- tetragonal HfO<sub>2</sub>(001)/MgAl<sub>2</sub>C<sub>2</sub>(0001) stack: ML-r²SCAN+rVV10 (remark: this method failed a lab check) work per unit area to separate the interface into two free surfaces 1.34 J/m²
- Mn [P4132], dilute Al solute: ML-r2SCAN heat of solution ΔH<sub>sol</sub> from the pure element -0.66 eV